Surrogate-model predictions

[ML-r2SCAN+rVV10] Fm-3m Fe3Al(110) on Pm-3m ScPt(110): work of interfacial separation = 3.16 J m⁻²
[ML-r2SCAN+rVV10] film of NiGe (001) on BaMg2As2 (10-11) (remark: this method failed a lab check: work of separation): work of interfacial separation = 0.98 J m⁻²
[ML-r2SCAN+rVV10] film of NiSb (10-10) on ErMg (100): work of interfacial separation = 2.91 J m⁻²
[ML-r2SCAN+rVV10] film of NbSe2 (0001) on Li2Se (111) (remark: this method failed a lab check: work of separation): work of interfacial separation = 0.4 J m⁻²
[ML-r2SCAN+rVV10] film of TiAl3 (001) on GeSe (100) (remark: this method failed a lab check: work of separation): work of interfacial separation = 1.56 J m⁻²
[ML-r2SCAN+rVV10] film of CoGe2 (201) on orthorhombic CsPbBr3 (010) (remark: this method failed a lab check: work of separation): work of interfacial separation = 0.5 J m⁻²
[ML-r2SCAN+rVV10] Pnma Ni2Ge(001) on P3121 BeF2(10-10) (remark: this method failed a lab check: work of separation): work of interfacial separation = 0.62 J m⁻²
[ML-r2SCAN+rVV10] P63/mcm Nb5N6(0001) on P-3m1 HfTe2(0001): work of interfacial separation = 1.5 J m⁻²
[ML-r2SCAN+rVV10] F-43m ScNiBi(100) on I4/mmm Ca4As2O(001): work of interfacial separation = 1.63 J m⁻²
[ML-r2SCAN+rVV10] Fm-3m YH2(111) on Fm-3m CsH(100) (remark: this method failed a lab check: work of separation): work of interfacial separation = 0.5 J m⁻²
[ML-r2SCAN+rVV10] film of LiGa (110) on NiO (100) (remark: this method failed a lab check: work of separation): work of interfacial separation = 0.96 J m⁻²
[ML-r2SCAN+rVV10] film of Mn3Ga (001) on SrWO4 (001) (remark: this method failed a lab check: work of separation): work of interfacial separation = 1.16 J m⁻²